# A fitted model's guesses for real and hypothetical materials (not simulated directly)

When the Ta_{Ba} defect in Ba₂Ta₂O₇ (space group Imma) is calculated with ML-hybrid DFT (HSE06) (remark: further charges may be stable), the (+1/0) thermodynamic transition level above the valence band edge is 4.18 eV. We ran ML-r²SCAN+rVV10 with HSE06 band edges on the I_{S} defect in Th₄NpS₁₀ (space group I4/m) (remark: further charges may be stable) and found that its (+1/0) thermodynamic transition level above the valence band edge is 1.94 eV. We ran ML-r²SCAN with HSE06 band edges on the Gd_{Ca} defect in calcium hydride (CaH₂) (space group Pnma) (remark: further charges may be stable; 4f levels left out) and found that its (+1/0) thermodynamic transition level above the valence band edge is 3.80 eV. We ran ML-r²SCAN with HSE06 band edges on the Zr_{Zn} defect in ZnZrN₂ (space group R3̄m) (remark: further charges may be stable) and found that its (+1/0) thermodynamic transition level above the valence band edge is 2.30 eV.